Rough figures, taken from calculations and perturbed at random.

With the approximate r²SCAN+rVV10 with HSE06 band edges functional, the ΔE_c (LaOBr relative to MoO3) for LaOBr on MoO3 works out to 4.32 eV.
Q: What is the approximate r²SCAN+rVV10 with HSE06 band edges ΔE_c (Mo0.75W0.25Te2 relative to PtSe2) for a Mo0.75W0.25Te2/PtSe2 heterobilayer? A: about 0.26 eV.
Our approximate r²SCAN+rVV10 with HSE06 band edges estimate of the ΔE_c (CH relative to GaS) for a CH/GaS heterobilayer is about 2.60 eV.
Entry for Mo0.5W0.5Te2 on HfSeS: approximate r²SCAN+rVV10 with HSE06 band edges ΔE_c (Mo0.5W0.5Te2 relative to HfSeS) = about 1.19 eV.
Entry for a PtTe2/HfSeS heterobilayer (remark: unreliable, as it has next to no gap): approximate r²SCAN+rVV10 with HSE06 band edges ΔE_c (PtTe2 relative to HfSeS) = about 0.48 eV.
In this work, the ΔE_c (MoTeSe relative to PbI2) for a MoTeSe/PbI2 heterobilayer at the approximate r²SCAN+rVV10 with HSE06 band edges level is about 0.00 eV.
[approximate r²SCAN+rVV10 with HSE06 band edges] The ΔE_c (SnS2 relative to MoSeS) for a SnS2/MoSeS heterobilayer is about -0.8 eV.
With exchange and correlation described by approximate r²SCAN+rVV10 with HSE06 band edges, the ΔE_c (WSeS relative to PdS2) for a WSeS/PdS2 heterobilayer is about 0.08 eV.
Applied to a CdBr2/YOI heterobilayer, approximate r²SCAN+rVV10 with HSE06 band edges gives the ΔE_c (CdBr2 relative to YOI) as about -0.76 eV.
Approximate r²SCAN+rVV10 with HSE06 band edges predicts the ΔE_c (antimonene relative to HgI2) for antimonene on HgI2 to be about 0.6 eV.
For the ΔE_c (Mo0.25W0.75S2 relative to WTeS) for a Mo0.25W0.75S2/WTeS heterobilayer, the approximate r²SCAN+rVV10 with HSE06 band edges value is about 0.0 eV.
With the approximate r²SCAN+rVV10 with HSE06 band edges functional, the ΔE_c (PdS2 relative to MoTe2) for PdS2 on MoTe2 works out to about -0.47 eV.
For a system consisting of InSe on WS2, the approximate r²SCAN+rVV10 with HSE06 band edges ΔE_c (InSe relative to WS2) is 0.1 eV.
The ΔE_c (WS2 relative to BiTeCl) that approximate r²SCAN+rVV10 with HSE06 band edges assigns to a WS2/BiTeCl heterobilayer is 2.2 eV.
